the Pt (111)/LiYF4 (101) interface was studied in ML-r2SCAN+rVV10 (remark: this method failed a lab check), where its work of separation equals 0.5 J/m².